Output of a DFT surrogate for known or invented materials.

Compound & Symmetry & Case & Functional & Remark & Result \\
\hline
GdInTeO6 & P-31c & (0001) surface, from the bulk band edges & ML-r²SCAN & - & valence band maximum below the vacuum level 6.78 eV \\
glassy gallium magnesium titanium oxynitride (Mg/(Ga+Mg+Ti) = 0.19, Ti/(Ga+Mg+Ti) = 0.07, N/(N+O) = 0.21) & - & - & ML-r²SCAN & a learned potential made the glass & formation energy -2.04 eV atom⁻¹ \\